an ML model of a dielectric-dependent hybrid + SOC gives the interface of KNbO3 with BaSnO3, strained to KNbO3 (001) (remark: this method failed a lab check) an electron barrier from the first layer into the second of 0.2 eV.